Predictions of a model fitted to DFT

Compound & Space group & Case & Functional & Remark & Result \\
\hline
amorphous As37Zn36Ga15Sn12 oxide & - & - & ML-r²SCAN+rVV10 & a learned potential made the glass & Young's modulus 82 GPa \\
SrGe$_{2}$Te$_{3}$Pd$_{2}$S$_{4}$ & P2$_{1}$/c & (0 0 1) surface plane & ML-r²SCAN+rVV10 & - & ionization energy 5.35 eV \\
La$_{3}$Ru$_{2}$Sn$_{7}$ & Cmmm & - & ML-r2SCAN & - & predicted band gap 0.00 eV \\
La$_{0.43}$Si$_{0.34}$K$_{0.23}$O$_{1.21}$N$_{0.15}$ glass & - & - & ML-r²SCAN+rVV10 & a learned potential made the glass & Young's modulus 65 GPa \\
GaAs/Zn$_{0.5}$Mg$_{0.5}$Se heterostructure, strained to GaAs (001) & - & - & ML-HSE06+SOC & this method failed a lab check & hole barrier from the first layer into the second 1.33 eV \\
Bi$_{2}$Al$_{4}$O$_{9}$ & P2$_{1}$2$_{1}$2 & - & ML-r2SCAN & - & static dielectric constant 13.7 \\
glassy Zr$_{43}$Fe$_{34}$B$_{23}$ (at.%) & - & - & ML-r2SCAN & a learned potential made the glass; the modulus is about 15% above a fully relaxed glass's & Young's modulus 114 GPa \\
SrCa2P2 & P-3m1 & (0001) surface & ML-r2SCAN & - & surface energy 0.57 J/m2 \\
CaAu$_{8}$Zn$_{2}$ & C2/m & - & ML-r2SCAN & - & predicted band gap 0.00 eV \\
Pd5InSi & Pmmn & - & ML-PBEsol+SOC & - & phonon-limited resistivity at 300 K 10.2 μΩ cm \\
SiO$_{2}$–TiO$_{2}$–Y$_{2}$O$_{3}$ glass (44.9 mol% SiO$_{2}$, 42.7 mol% TiO$_{2}$, 12.4 mol% Y$_{2}$O$_{3}$) & - & - & ML-r2SCAN & a learned potential made the glass & predicted gap with tail states 3.24 eV \\
MnAl$_{2}$Pd$_{24}$ & R$\bar{3}$ & - & ML-r2SCAN & - & plasma frequency 4.09 eV \\
fcc Pt & - & dilute limit of Mo doping & ML-r2SCAN & - & heat of solution from its element -1.81 eV \\
V$_{2}$W$_{2}$O$_{11}$ & Pbam & diffusion of interstitial O, ion charge: 1, path: the easiest & ML-r²SCAN on a learned potential's paths & - & migration barrier 1.07 eV \\
amorphous Ni80K20 oxynitride with 45% N & - & - & ML-r²SCAN+rVV10 & a learned potential made the glass & formation energy -0.54 eV/atom \\
AlIn$_{3}$Ge$_{3}$N$_{10}$ & Cm & (1 0 $\bar{1}$) surface plane, from the bulk band edges & ML-HSE06 & - & ionization energy 5.95 eV \\